Learned estimates of DFT results for real and hypothetical materials (not first-principles results):

ML-r2SCAN with HSE06 band edges run on Cu2 Ga2 S3 Se1 [C2], F incorporated on the S sublattice (F_S) (remark: further charges may be stable) finished: charge-state transition level (-/0) referenced to the VBM = 1.36 eV
ML-r2SCAN run on Hf3TaSb4 [R3], neutral Ta vacancy, Ta-rich finished: defect formation energy = 0.92 eV
ML-r2SCAN+rVV10 run on In (101) on top of Na2O (111) (antifluorite type) (remark: this method failed a lab check) finished: work of separation = 0.55 J/m²
ML-r2SCAN run on Au4 Mo1 Pd5 (102) [P4/mmm] finished: work function = 5.08 eV
ML-r2SCAN run on amorphous Al49Si40Y11 oxide (remark: a learned potential made the glass) finished: estimated energy gap including band tails = 4.50 eV
ML-r2SCAN+rVV10 run on Os (0001)/ML SnSe2 finished: unrelaxed W_sep = 5.05 J/m²
ML-r2SCAN run on La8RhPt2 [C2/m] finished: estimated bandgap = 0.00 eV
ML-r2SCAN+rVV10 run on CsAuTiSe3 [C2/m], (100) surface finished: ionization energy = 3.45 eV
ML-r2SCAN+rVV10 run on Cs1 H1 In1 [C2] finished: shear modulus G = 6.4 GPa
ML-r2SCAN run on Ag1 As1 Mo1 S1 [P6_3mc], neutral S-site vacancy (V_S), μ_S at the S-rich limit finished: defect formation energy = 3.06 eV
ML-r2SCAN run on Cd3 O1 Se2 [Cmc2_1] finished: static k value = 11.5
ML-r2SCAN with hybrid band edges run on a-Dy0.8Al0.2O1.5–Ge7Sn interface (remark: a learned potential made the glass; this method failed a lab check; 4f levels left out) finished: conduction-band offset (insulator minus the semiconductor) = 3.06 eV
ML-r2SCAN+rVV10 with HSE06 band edges run on As (01-12)/ML SnSe (remark: this method failed a lab check) finished: φ_Bn = 1.02 eV
ML-r2SCAN run on film of GdB2 on diamond (110) finished: interfacial energy γ = 3.80 J/m²
ML-r2SCAN+rVV10 with HSE06 band edges run on Ca6HfS8 [Fm-3m], interstitial S, in the growth that favours it most (remark: further charges may be stable) finished: ΔH_f (E_F = E_VBM + E_g/2) = 1.42 eV
ML-r2SCAN with HSE06's shift run on amorphous Al61Si21P18 oxide (remark: a learned potential made the glass; this method failed a lab check) finished: estimated Tauc bandgap E_g = 6.46 eV
ML-r2SCAN run on Al1 Hf4 N5 (0001) [P3m1] finished: work function = 4.29 eV
an ML model of a dielectric-dependent hybrid + SOC run on K0.5Ag0.5NbO3/BaSnO3, (001) orientation, at the in-plane lattice constant of NdInO3 (remark: this method failed a lab check) finished: valence-band offset (first layer minus the second layer) = 0.82 eV
ML-r2SCAN run on Na1 Se2 Y1 (102) [Pmmn] finished: surface energy γ = 0.44 J/m²
ML-r2SCAN run on Cu3 S4 V1 [P-43m], neutral Cu-site vacancy (v_Cu), μ_Cu at the Cu-rich limit finished: defect formation energy = 1.17 eV
ML-r2SCAN+rVV10 run on amorphous Sn45Zn33Ga22 oxide (remark: a learned potential made the glass) finished: Young's modulus = 118 GPa
ML-r2SCANh run on distrontium silicide [Pnma] finished: static k value = 23.1
ML-r2SCAN run on Ba6 O8 Sn1 [Fm-3m] finished: static k value = 21.7
ML-r2SCAN+rVV10 on a learned potential's paths run on Be1 Se2 Zn1 [P-4m2], V_Se migration, ion charge: -2, path: the easiest finished: migration energy = 1.58 eV